# Surrogate-model predictions for known or invented materials

Q: What does ML-r2SCAN with HSE06 band edges give for a Cl_{O} center in Al2Si2O7 in C2/c (in the growth limit that most favours this defect) (remark: further charges may be stable)?
A: The defect formation energy at the valence band maximum (q = -1) is 8.89 eV.